# Learned estimates of DFT results (not simulated directly)

ML-DFT-r2SCAN gives CuNa7Te2O10 in P-1 an electronic permittivity of 3.30.
ML-DFT-HSE06 gives Sn5P12S5 in R-3 an electronic permittivity of 9.5.
ML-PBEsol+U predicts that FrFe3(SO4)2(OH)6 in C2 has an electronic permittivity of 3.74.
ML-DFT-HSE06 gives MgPH in C2 an electronic permittivity of 4.88.
ML-r²SCAN+U and HSE06 gives CdCu16Sr7O24 in P2/m an electronic permittivity of 4.61.
ML-r²SCANh predicts that In2Al3As5 in C2 has an electronic permittivity of 9.0.
ML-DFT-HSE06 predicts that FeMgHfBa2SbO9 in Fm-3m has an electronic permittivity of 4.13.
ML-r²SCAN+U+rVV10 and HSE06 predicts that Cr2RbKO4 in Imma has an electronic permittivity of 3.60.
ML-HSE06, on the structure from r²SCAN+U gives NiCa2Si2O7 in P-42_1m an electronic permittivity of 2.80.
ML-DFT-r2SCAN gives MoHfPaO6 in P-31c an electronic permittivity of 5.39.
ML-DFT-HSE06 predicts that WGa3N5 in Pc has an electronic permittivity of 5.78.
ML-DFT-r2SCAN gives PaLaTe2S2 in R3 an electronic permittivity of 11.2.
ML-DFT-r2SCAN gives Si3As2S3 in Cmc2_1 an electronic permittivity by r2SCAN of 6.41.
ML-DFT-r2SCAN gives CsBa2Ta3O10 in P4/mmm an electronic permittivity of 4.17.
ML-DFT-HSE06 gives CdNaSb in P6_3mc an electronic permittivity of 12.5.
ML-r²SCAN+U and PBEsol+U predicts that BaZn4O9 in P2/c has an electronic permittivity of 4.45.
ML-DFT-r2SCAN predicts that GaZn3AgS5 in P1 has an electronic permittivity by r2SCAN of 5.75.
ML-DFT-r2SCAN predicts that C9H12OS5 in P-1 has an electronic permittivity of 3.33.
ML-DFT-r2SCAN gives SrGeOS2 in P212121 an electronic permittivity of 3.98.
ML-DFT-HSE06 gives HfBeN2 in P3m1 an electronic permittivity of 6.43.
ML-DFT-HSE06 predicts that Mo15Y16O48Se in P-1 has an electronic permittivity of 5.59.
ML-DFT-HSE06 gives GaSrBaSbO6 in Fm-3m an electronic permittivity of 3.95.
ML-DFT-r2SCAN predicts that Ag3CuIn2Al2Te8 in R32 has an electronic permittivity of 8.7.
ML-DFT-r2SCAN predicts that Al2Si2Se7 in C2 has an electronic permittivity by r2SCAN of 5.78.